Compound, Space group, Functional, ΔE_f [eV per atom]
Sc4SnN2S, P-6m2, ML-r²SCAN, -1.75